compound, space group, functional, elastic constant (C33) [GPa]
AuTiB, #164, ML-DFT-r2SCAN, 278
Bi3Sc2Si2, #12, ML-DFT-r2SCAN, 85
CuAs3Pd3S, #123, ML-DFT-r2SCAN, 180
AuCuNbTi, #99, ML-DFT-r2SCAN, 234
MoNb2W8, C2/m, ML-DFT-r2SCAN, 464
RbCO2, P21/c, ML-DFT-r2SCAN, 41
Bi2Ag2Ac, #129, ML-r²SCAN+rVV10, 93
Ti3Zr2Se5S3O2, #166, ML-r²SCAN+rVV10, 32